Surrogate-model predictions

When Fm-3m Ag(100) on I41md TaAs(001) is calculated with surrogate r²SCAN+rVV10, the work of separation per unit area is 2.75 J/m2.
When the TlAlF4 (001)/CaWO4 (001) interface is calculated with surrogate r²SCAN+rVV10, the work of separation per unit area is 0.31 J/m2.